Estimates for ideal, clean interfaces

Formula	Method	Remark	Interfacial work of separation [J/m^2]
cubic ErSb(100) on a tetragonal NbRu(110) substrate	surrogate r²SCAN+rVV10	-	2.6
Pm-3m ZrRu(110) on Pnma Co2Si(100)	surrogate r²SCAN+rVV10	-	4.45
tetragonal NbIr(101) on a cubic PbSe(110) substrate	surrogate r²SCAN+rVV10	this method failed a lab check: work of separation	1.79
film of Fe(110) on polar orthorhombic hafnia-type ZrO2(210)	surrogate r²SCAN+rVV10	this method failed a lab check: a work of adhesion's change between two substrates	1.41
orthorhombic Ge2ON2(110) on an orthorhombic Ca2SiO4(010) substrate	surrogate r²SCAN+rVV10	-	2.28
tetragonal AgGaTe2(110) on an orthorhombic PbCl2(101) substrate	surrogate r²SCAN+rVV10	-	0.44
cubic Nb3Pt(111) on an orthorhombic CuSbS2(001) substrate	surrogate r²SCAN+rVV10	this method failed a lab check: work of separation	3.49
cubic NdTe(100) on a tetragonal Nb3Si(100) substrate	surrogate r²SCAN+rVV10	-	1.99
orthorhombic Pt3Ge2(101) on a cubic SnTe(111) substrate	surrogate r²SCAN+rVV10	this method failed a lab check: work of separation	0.96
film of Pd(111) on GaN(11−20)	surrogate r²SCAN+rVV10	this method failed its lab check	2.26
orthorhombic TiGe2(010) on a cubic TbHg(111) substrate	surrogate r²SCAN+rVV10	-	2.74
trigonal Sm2O2Se(01-11) on an orthorhombic BaSiN2(010) substrate	surrogate r²SCAN+rVV10	-	0.42
Fm-3m ThSe(100) on Pnma BaCu2Se2(100)	surrogate r²SCAN+rVV10	this method failed a lab check: work of separation	1.4
orthorhombic V2B3(010) on a rhombohedral CuGaO2(01-12) substrate	surrogate r²SCAN+rVV10	this method failed a lab check: work of separation	2.42
F-43m ZnTe(110) on I-42m Cu2HgGeS4(110)	surrogate r²SCAN+rVV10	-	0.61
cubic InTe(111) on a cubic Ag(111) substrate	surrogate r²SCAN+rVV10	-	1.3
cubic Cu(111) on a cubic HoS(100) substrate	surrogate r²SCAN+rVV10	-	1.71
film of CuAu(101) on Y-ended YB2(0001)	surrogate r²SCAN+rVV10	this method has passed no lab check, and failed one on pairs that react	3
rhombohedral NaN3(11-20) on a trigonal HfS2(0001) substrate	surrogate r²SCAN+rVV10	-	0.26
film of Pt(001) on rock salt-type TaN(001)	surrogate r²SCAN+rVV10	this method has passed no lab check, and failed one on pairs that react	4.51
film of Cu(001) on YB-ended YB2(11−21)	surrogate r²SCAN+rVV10	this method has passed no lab check, and failed one on pairs that react	2.82
R-3m NiCl2(0001) on I41/amd LuVO4(100)	surrogate r²SCAN+rVV10	-	0.31
rhombohedral LiPb(11-20) on a hexagonal LiPd(10-11) substrate	surrogate r²SCAN+rVV10	-	1.59
hexagonal Ru(0001) on a hexagonal Na3P(0001) substrate	surrogate r²SCAN+rVV10	this method failed a lab check: work of separation	1.44